Learned estimates of DFT results (not simulated directly):

formula; functional; remark; predicted gap with tail states [eV]
a-Mg–Al–Si–Ti–O (17.6 at.% Mg, 16.4 at.% Al, 6.3 at.% Si, 1.7 at.% Ti and 58.1 at.% O); ML-r2SCAN meta-GGA; a learned potential made the glass; 3.66